Estimates, from a fitted model

# ML-estimated band gap E_g [electron volts]
CsErGeS4 3.19
Sn0.1Ba0.9S (Fm-3m, no. 225) 3.00
AgIn2S3Br 2.02
BeSiAs2 1.70
Lu2P4Se13 1.81
YSiAgTe4 1.09
TiFe2S5 0.46
strontium selenogallate (SrGa2Se4) 2.93